# Surrogate-model predictions for materials that may not exist (not first-principles results)

| Formula | Symmetry | Method | Hole polaron stabilization energy [meV] |
|---|---|---|---|
| NbAcO4 | I41/a, No. 88 | ML-DFT-r2SCAN | 290 |
| MgBa3Te4 | I-42m | ML-r²SCAN+rVV10 and r²SCAN | 39 |
| Hg2Zn2ScGdSe7 | Cmcm, No. 63 | ML-r²SCAN+rVV10 and r²SCAN | 29 |
| Sr5GeP2 | C2, No. 5 | ML-DFT-r2SCAN | 29 |